Properties predicted by machine learning for known or invented materials

amorphous As20Te80 was studied in an ML model of a learned potential, where its volumetric mass density equals 5.68 g/cc. Si0.45Mg0.4La0.15O1.52 glass was studied in an ML model of a learned potential, where its volumetric mass density equals 3.37 g/cc. Sb0.84Ge0.09Si0.07 glass was studied in an ML model of a learned potential, where its volumetric mass density equals 5.51 g/cc. Te0.52Sb0.24Ge0.2Si0.04 glass was studied in an ML model of a learned potential, where its volumetric mass density equals 5.60 g/cc. amorphous As95La5 oxynitride with 21% N was studied in an ML model of a learned potential, where its volumetric mass density equals 4.09 g/cc. Within an ML model of a learned potential, amorphous Si23Ge9Se50S18 is found to have a volumetric mass density of 2.89 g/cc. Within an ML model of a learned potential, Se0.59As0.38Al0.03 glass is found to have a volumetric mass density of 4.21 g/cc. Se0.57Te0.21As0.13Ge0.09 glass was studied in an ML model of a learned potential, where its volumetric mass density equals 4.49 g/cc. Within an ML model of a learned potential, S0.61Ge0.24Si0.15 glass is found to have a volumetric mass density of 2.45 g/cc. Se0.66Sb0.26Si0.04S0.04 glass was studied in an ML model of a learned potential, where its volumetric mass density equals 4.77 g/cc. Te0.54Ge0.26Sb0.12S0.08 glass was studied in an ML model of a learned potential, where its volumetric mass density equals 5.31 g/cc. amorphous Y51As49 oxynitride with 30% N was studied in an ML model of a learned potential, where its volumetric mass density equals 4.82 g/cc. Within an ML model of a learned potential, Si0.43Ta0.33Y0.24O2.04 glass is found to have a volumetric mass density of 4.77 g/cc. Within an ML model of a learned potential, Si0.58Ta0.33Sr0.09O2.08 glass is found to have a volumetric mass density of 4.13 g/cc. Within an ML model of a learned potential, silicon magnesium oxynitride glass (Si0.89Mg0.11O1.725N0.11) is found to have a volumetric mass density of 2.32 g/cc. Within an ML model of a learned potential, amorphous Si53Al47 oxynitride with 26% N is found to have a volumetric mass density of 2.73 g/cc. Within an ML model of a learned potential, silicon aluminum yttrium oxynitride glass (Si0.5Al0.42Y0.08O1.5N0.167) is found to have a volumetric mass density of 2.81 g/cc. Te0.43Ge0.28Se0.17Si0.12 glass was studied in an ML model of a learned potential, where its volumetric mass density equals 4.69 g/cc. silicon aluminum yttrium titanium oxynitride glass (Si0.49Al0.37Y0.07Ti0.07O1.124N0.437) was studied in an ML model of a learned potential, where its volumetric mass density equals 2.98 g/cc. Within an ML model of a learned potential, Se0.46Ge0.23Te0.18Sb0.13 glass is found to have a volumetric mass density of 4.74 g/cc. Ga0.84Sr0.16Ox glass was studied in an ML model of a learned potential, where its volumetric mass density equals 4.23 g/cc. amorphous Ga37Sb21S42 was studied in an ML model of a learned potential, where its volumetric mass density equals 4.26 g/cc. Within an ML model of a learned potential, a-(SiO$_{2}$)$_{0.684}$(Al$_{2}$O$_{3}$)$_{0.263}$(La$_{2}$O$_{3}$)$_{0.053}$ is found to have a volumetric mass density of 2.78 g/cc. Within an ML model of a learned potential, amorphous Se78Sr11Ta7Ti4 oxynitride with 33% N is found to have a volumetric mass density of 4.24 g/cc.